Task: estimate the ML-DFT (r2SCAN) result for Mn2Al2Cu4Sn2Te4Se7 [No. 5] (T/K = 300).
Answer: phononic part of the thermal conductivity 2.18 W/m·K